It is known that MnO6Si2 has an ML-estimated static permittivity of 6.4.
It is known that Li3S0.04Sb0.96B0.059O4.089 has an ML-estimated static permittivity of 10.3.
It is known that S7Si2Sr2Zn has an ML-estimated static permittivity of 8.8.
It is known that CrPbMoO6 has an ML-estimated static permittivity of 64.
It is known that GdHoOSe2 (Aem2) has an ML-estimated static permittivity of 18.3.
It is known that B4Cl2GeO7Te has an ML-estimated static permittivity of 4.35.
It is known that Li2O4SrTi has an ML-estimated static permittivity of 18.6.
It is known that La4Mn2O14SiZn2 has an ML-estimated static permittivity of 5.8.
It is known that LuO3Sm has an ML-estimated static permittivity of 25.7.
It is known that NaYbMgV2O8 has an ML-estimated static permittivity of 12.8.